Task: estimate the ML-r2SCAN meta-GGA result for tetragonal KAgH₂ (space group No. 122).
Answer: effective mass of conduction electrons within the a–b plane 0.56 m0